Estimates from a network trained on simulations for real and hypothetical materials (not calculations):

Task: estimate the ML-r²SCAN+rVV10 result for Cu(111) on PbWO4(001) (scheelite structure) (remark: this method failed a lab check).
Answer: work of adhesion W_ad (at most 2γ_metal) 0.68 J/m²

Task: estimate the ML-r²SCAN result for SrCrSe2F (P2_1/m, #11).
Answer: elastic constant C33 84 GPa

Q: What does ML-r²SCAN give for Ag2Pa2O5F2 (I4/mmm, #139)?
A: The DFT+SOC formation energy is -2.92 eV per atom.

Q: What does ML-r²SCAN+rVV10 give for Ca3Ag2Br8 (C2/m, #12)?
A: The DFT+SOC formation energy is -1.70 eV per atom.

Q: What does ML-r²SCAN give for SrNa2GeSe2S2 (C2, #5)?
A: The highest polar LO phonon frequency is 398 1/cm.

Q: What does ML-r²SCAN+U give for Sc7O2N5 (Immm, #71)?
A: The elastic constant C11 is 424 GPa.

Q: What does ML-r²SCAN give for Cs2Mg3Cu6Ge5Se17 (I-42m, #121) (at 300 K)?
A: The C_V is 1.52 MJ/(m³ K).

Q: What does ML-r²SCAN give for Ga13Mn3 (Amm2, #38)?
A: The elastic constant C33 is 129 GPa.